Machine-learning estimates, not calculations

formula & functional & remark & work of separation [J/m^2] \\
\hline
SnWO$_{4}$ (010)/MgI$_{2}$ (0001) & surrogate r2SCAN+rVV10 & - & 0.17 \\
Pnma Ru2Si(001) on I-42d CuGaS2(101) & surrogate r2SCAN+rVV10 & this method failed a lab check: work of separation & 1.85 \\
Mo$_{2}$B (001)/YSi (111) & surrogate r2SCAN+rVV10 & - & 3.5 \\
Ir (100)/B$_{13}$C$_{2}$ (01$\bar{1}$2) & surrogate r2SCAN+rVV10 & - & 5.96 \\
rhombohedral InSe (0001)/RuGe (100) & surrogate r2SCAN+rVV10 & - & 0.77 \\
TaN (10$\bar{1}$1) [P$\bar{6}$m2]/SrZn$_{2}$As$_{2}$ (0001) & surrogate r2SCAN+rVV10 & this method failed a lab check: work of separation & 2.36 \\
Cu (100)/YPt$_{2}$ (100) & surrogate r2SCAN+rVV10 & - & 2.94 \\
Po (100)/HfIr$_{3}$ (100) & surrogate r2SCAN+rVV10 & - & 2.57 \\
P63/mmc Mg(0001) on P63/mmc Tc(10-10) & surrogate r2SCAN+rVV10 & - & 2.9 \\
NbRu (101)/ZrSi (010) & surrogate r2SCAN+rVV10 & - & 3.96 \\
Ti$_{9}$Se$_{2}$ (010)/Cu (100) & surrogate r2SCAN+rVV10 & - & 2.39 \\
Ru (10$\bar{1}$0)/Hf$_{5}$Si$_{3}$ (10$\bar{1}$1) & surrogate r2SCAN+rVV10 & - & 4.87 \\